Surrogate-model predictions

{"compound": "P6/mmm YB2(10-11) on P6222 TaGe2(10-11)", "method": "estimated r2SCAN+rVV10", "work of separation (WoS) [J m-2]": 2.5}
{"compound": "orthorhombic Mo2C(111) on a tetragonal MoO2(001) substrate", "method": "estimated r2SCAN+rVV10", "work of separation (WoS) [J m-2]": 2.87}
{"compound": "orthorhombic CaAg(001) on a hexagonal Si3N4(10-10) substrate", "method": "estimated r2SCAN+rVV10", "remark": "this method failed a lab check: work of separation", "work of separation (WoS) [J m-2]": 2.45}
{"compound": "I4/mcm Fe2B(001) on Fm-3m Au(111)", "method": "estimated r2SCAN+rVV10", "work of separation (WoS) [J m-2]": 3.19}
{"compound": "Im-3m Mo(110) on Pca21 CoAsS(120)", "method": "estimated r2SCAN+rVV10", "remark": "this method failed a lab check: work of separation", "work of separation (WoS) [J m-2]": 2.72}
{"compound": "tetragonal TiAl3(112) on a hexagonal Co(0001) substrate", "method": "estimated r2SCAN+rVV10", "work of separation (WoS) [J m-2]": 4.01}
{"compound": "monoclinic NbTe2(10-1) on a tetragonal Ir3Si(001) substrate", "method": "estimated r2SCAN+rVV10", "work of separation (WoS) [J m-2]": 1.98}
{"compound": "orthorhombic Cu2GeTe3(101) on a tetragonal BiOF(001) substrate", "method": "estimated r2SCAN+rVV10", "remark": "this method failed a lab check: work of separation", "work of separation (WoS) [J m-2]": 0.37}